Approximate values: calculated results with some random noise added.

The short answer is that the approximate HSE pair binding energy (positive means attraction) for (S_N-V_B)^-2 formed from S_N^+1 + V_B^-3 for S on N's site next to a vacancy of B in BN (F-43m) (remark: v_B(-3) may not be converged) is 4.7 eV.
If approximate HSE is used for titanium on the hafnium site next to carbon on the oxygen site (Ti_Hf–C_O) in monoclinic HfO2 (P21/c) (remark: C_O–Ti_Hf(+6) may not be converged; the host may rearrange around C_O(+6); C_O(+6) may not be converged), the resulting pair binding energy (positive means attraction) for Fermi level at the host's own trapped hole's level is 0.70 eV.
The approximate r²SCAN prediction for the pair binding energy (positive means attraction) for (C_N-C_N)^+1 formed from C_N^0 + C_N^+1 of carbon on the nitrogen site next to carbon on the nitrogen site (C_N–C_N) in c-BN is 1.3 eV.
The approximate r²SCAN prediction for the pair binding energy (positive means attraction) for (Na_Mg-H_i)^-2 formed from Na_Mg^-1 + H_i^-1 of hydrogen at an interstitial site next to sodium on the magnesium site (H_i–Na_Mg) in rock-salt MgO is 0.0 eV.
In the approximate r²SCAN description of S on As's site next to Te on As's site in CuAu-I ordered InGaAs2 (P-4m2, an ordered alloy), the pair binding energy (positive means attraction) for (S_As-Te_As)^+2 formed from S_As^+1 + Te_As^+1 is -0.17 eV.
